Surrogate-model predictions

| Formula | Symmetry | System | Theory | Remark | Result |
|---|---|---|---|---|---|
| cubic gallium arsenide | - | K_Ga-V_As | estimated HSE06 | - | binding energy (positive if they attract) (K_Ga(0) + v_As(+1) → K_Ga–v_As(+1)) 2.38 eV |
| alpha-quartz silica | P3221, trigonal | Ga_Si-H_i | ML-predicted HSE06 | shallow levels aren't counted | transition level above valence band (0/-2) 6.44 eV |
| cubic C (carbon) | Fd-3m, cubic | Be_i-Cu_i | ML-predicted HSE06 | shallow levels aren't counted | transition level above valence band (+2/+1) 1.3 eV |
| 2H-aluminum nitride | - | Si_Al-C_i | surrogate HSE06 | - | binding energy (positive if they attract) (Si_Al(+1) + C_i(0) → Si_Al–C_i(+1)) 0.48 eV |
| zinc blende boron arsenide | F-43m, cubic | vacancy-mediated copper diffusion on the boron sublattice, net charge 0 | estimated r²SCAN | - | migration barrier 2.97 eV |
| cubic cadmium telluride | - | Sr_Cd-Te_i | ML-estimated HSE06 | shallow levels aren't counted | transition level above valence band (+2/+1) 0.18 eV |
| monoclinic hafnium oxide | P21/c, monoclinic | Al_Hf-V_Hf | estimated HSE06 | shallow levels aren't counted | transition level above valence band (-1/-3) 2.05 eV |
| sapphire (alumina) | - | B_Al-Hf_Al | estimated HSE06 | shallow levels aren't counted | transition level above valence band (+1/-1) 6.28 eV |
| monoclinic HfZrO4 (HZO) | Pc, monoclinic | Be_Hf-Mg_Hf, an ordered alloy | ML-predicted HSE06 | shallow levels aren't counted | transition level above valence band (-2/-4) 1.98 eV |
| bixbyite scandium oxide | Ia-3, cubic | vacancy-mediated tantalum diffusion on the scandium sublattice, doubly negative | estimated r²SCAN | - | migration barrier 3.21 eV |
| c-silicon | - | Se_Si-Fe_i | estimated HSE06 | - | binding energy (positive if they attract) (Se_Si(+1) + Fe_i(+1) → Se_Si–Fe_i(+2)) 0.16 eV |
| cubic BN (boron nitride) | F-43m, cubic | Ga_B-V_N | surrogate HSE06 | - | binding energy (positive if they attract) (Ga_B(0) + v_N(+1) → Ga_B–v_N(+1)) 2.04 eV |